Rough figures, taken from calculations and perturbed at random.

We consider the vacancy-fluorine pair (Va(Al)–F(O)) in alpha-Al2O3 (remark: v_Al can rearrange into a lower defect), for which the approximate HSE06 hybrid DFT binding energy of the complex for Fermi energy at the conduction band edge (energy released on pairing) is about 0.53 eV.
For the metastable (−/2−) level's depth below the conduction band minimum of the vacancy-fluorine pair (Va(Ti)–F(O)) in anatase (O2Ti), approximate HSE06 hybrid DFT yields about 1.54 eV.
In the approximate r²SCAN+rVV10 with HSE06 band edges description of 1L-platinum ditelluride/1L-zirconium nitride iodide (remark: this method failed a lab check: barrier for holes), the VBM of ZrNI relative to PtTe2 is -0.6 eV.
Approximate HSE06 hybrid DFT predicts the (0/−) level's depth below the conduction band minimum for C on N's site next to Mg on Al's site in wurtzite AlN (P63mc) to be about 4.4 eV.
Checked the approximate HSE06 hybrid DFT CBM of Ge relative to Si for the Ge/Si(110) heterojunction and got 0.02 eV.
The approximate HSE06 hybrid DFT data give the migration energy barrier E_m parallel to the (0 0 1) plane for gold diffusing interstitially in hexagonal AlN (P63mc, wurtzite, +1 charge state) as about 1.1 eV.
